{"formula": "hexagonal Ho(10-10) grown on cubic ZnS(110)", "xc": "ML-r2SCAN+rVV10", "shortest distance across [Å]": 2.63}
{"formula": "WC-type MoP(0001) grown on cubic ZnS(110)", "xc": "ML-r2SCAN+rVV10", "shortest distance across [Å]": 2.39}
{"formula": "body-centered tetragonal In(101) grown on cubic SrS(100), coincidence cell 2", "xc": "ML-r2SCAN+rVV10", "shortest distance across [Å]": 2.84}
{"formula": "tetragonal InBi(001) grown on cubic SnTe(100)", "xc": "ML-r2SCAN+rVV10", "shortest distance across [Å]": 3.33}